Q: What does ML-r²SCAN+rVV10 give for Sr(111) on NbO(110) (niobium monoxide structure)?
A: The metal–substrate distance is 1.9 angstrom.